Calculated results with some random noise added

approximate HSE06 run on 4H-SiC, C interstitial paired with an O_i interstitial finished: position of the +2/+1 level above the VBM = 0.83 eV
approximate HSE06 run on CdTe in F-43m, In atom at an interstitial site in charge state +1, zinc-blende finished: activation energy for migration (in all three dimensions) = 0.51 eV
approximate HSE06 run on HfO2 in Pca21, N_O-Ta_Hf complex finished: defect-pair binding energy for N_O(+2) + Ta_Hf(+1) → N_O–Ta_Hf(+3) = -0.36 eV
approximate HSE06 run on wurtzite AlN, O on N's site next to interstitial N (remark: O_N–N_i(-2) has rearranged away from the named sites) finished: location of ε(0/-2) above the valence band edge = 3.29 eV
approximate HSE06 run on θ-Al2O3, complex of a Ga atom occupying an Al site and substitutional Mg on the Al sublattice finished: neutral binding energy = -0.41 eV
approximate HSE06 run on InGaZnO4 in P2/m, nearest-neighbor pair of a gallium vacancy and aluminum in place of one gallium atom, an ordered alloy (remark: the host may rearrange around Al_Ga–v_Ga(0); Al_Ga–v_Ga can rearrange into a lower defect) finished: E_C − ε(0/-2) = 1.57 eV
approximate HSE06 run on Hf0.5Zr0.5O2 in hafnia's polar orthorhombic form, with Hf and Zr in alternate (001) planes, complex of La substituting for Zr and Mg substituting for Hf finished: complex binding energy with E_F at mid-gap = -0.3 eV
approximate HSE06 run on monoclinic Ga2O3, F atom occupying an O site paired with a Li_Ga substitution finished: binding energy evaluated at the conduction band's bottom = 2.08 eV
approximate r2SCAN run on MoS2 in P63/mmc, 0 state of interstitially diffusing Co, bulk 2H, unpaired electrons: 1 finished: kinetic barrier to long-range diffusion (within the (0 0 1) plane) = 0.73 eV
approximate HSE06 run on zinc-blende GaAs, S in place of one As atom next to Si on the Ga site finished: binding energy in the neutral charge state = -0.27 eV
approximate HSE06 run on zinc-blende AlAs, H_int^+1 finished: migration barrier (in all three dimensions) = 0.33 eV
approximate HSE06 run on BN, interstitial Au atom carrying total charge -1, zinc-blende finished: kinetic barrier to long-range diffusion (in all three dimensions) = 6.04 eV